formula & symmetry & method & predicted band gap [eV] \\
\hline
rhombohedral Rb1 Se3 Ta1 & R-3 & ML-HSEsol & 1.39 \\
trigonal Br6 Gd1 In1 & P31c & ML-hybrid DFT (HSE06) & 3.54 \\
monoclinic Ca1 Lu1 O6 V2 & P2$_1$ & ML-hybrid DFT (HSE06) & 1.84 \\
NbCr3Si & R3m & ML-hybrid DFT (HSE06) & 0.00 \\
triclinic Be1 O5 Pb1 Si1 & P-1 & ML-hybrid DFT (HSE06) & 2.91 \\
monoclinic Ga6 O19 Pa4 Tl4 & C2/m & ML-hybrid DFT (HSE06) & 2.30 \\
Rb3Y3PuO8 & R-3m & ML-hybrid DFT (HSE06) & 3.29 \\
Cs2WBr6 & Fm-3m & ML-hybrid DFT (HSE06) & 1.25 \\
tetragonal O11 Ra5 Zn2 & P-4m2 & ML-hybrid DFT (HSE06) & 3.23 \\
rhombohedral Sb8 Te9 & R-3m & ML-hybrid DFT (HSE06) & 0.00 \\
monoclinic Cl8 Cs2 Np1 & C2/m & ML-hybrid DFT (HSE06) & 2.66 \\
orthorhombic O5 Pt1 Si1 Sr1 & Pbam & ML-hybrid DFT (HSE06) & 2.50 \\